Within ML-BEEF-vdW, on RPBE's structures, a (1 0 2)-oriented surface of Al₂CrY (space group No. 129) is found to have an energy of adsorption E_ad of oxygen at the BEEF-vdW level of -2.49 eV.
Within ML-r²SCAN, Zr3Bi on amorphous HfO2 (remark: a learned potential made the glass) is found to have an unrelaxed W_ad of 2.19 J/m².